CsAl(NH2)4 [P4/n], (001) facet, from the bulk band edges / ML-DFT-HSE06 / E_vac − E_VBM 4.86 eV
CsHgTaBr6 [P312] / ML-r²SCAN+rVV10 / valence-band hole effective mass 9.2 m_e
film of Hf(0001) on MgO(001) / ML-r²SCAN+rVV10 with HSE06 band edges / n-type Schottky barrier 2.38 eV
CrVN [P6/m] / ML-DFT-r2SCAN / resistivity ρ at 300 K 37.0 uOhm cm
C6H5O4Sb2F [P21/c] / ML-r²SCAN+rVV10 / estimated energy band gap 3.18 eV
CaCeFeMoO6 [Pc] / ML-r²SCAN+U and HSE06 / high-frequency dielectric constant ε∞ 6.45
ZnSnAsP [I212121], Ag_Sn / ML-r²SCAN with HSE06 band edges (remark: further charges may be stable) / trap level Et − Ev (0/-1) 0.23 eV
Si2SeS3 [P3m1] / ML-r²SCAN+rVV10 / valence-band hole effective mass 1.06 m_e
plutonium(III) oxysulfide [P-3m1], Pu_i / ML-DFT-HSE06 (remark: further charges may be stable) / trap level Et − Ev (0/-1) 1.88 eV
Fm-3m BaO(100) with a R-3m Pt3Te4(0001) overlayer / ML-r²SCAN+rVV10 with HSE06 band edges (remark: this method failed a lab check) / n-type Schottky barrier 2.42 eV
CdAl4As4S [R3m], one aluminum and one cadmium atom with their lattice sites swapped, charge: 0 / ML-DFT-r2SCAN / ΔE for site exchange of a nearby atom pair 0.43 eV
Ca2ZrO4 [Pbam] / ML-DFT-r2SCAN / r2SCAN-BTE orientationally averaged lattice thermal conductivity at 300 K in the isotopically pure limit 8.7 W m-1 K-1
interface of In0.25Al0.75As0.4375P0.5625 with GaSb0.4375As0.5625 grown on In0.25Al0.75As(001) / ML-HSE06 with spin–orbit coupling (remark: this method failed a lab check) / valence-band offset (In0.25Al0.75As0.4375P0.5625 minus GaAs0.5625Sb0.4375) -1.03 eV
Cr3Si5B [Cmcm], (001) surface / ML-DFT-r2SCAN / E_vac − EF 4.47 eV
TbRu4P12 [Im-3], V_Tb^{0}, Tb-rich / ML-DFT-r2SCAN / formation enthalpy 5.07 eV
La2O4Zn5 [Fmmm], (001) facet / ML-DFT-r2SCAN / surface formation energy 0.73 J m⁻²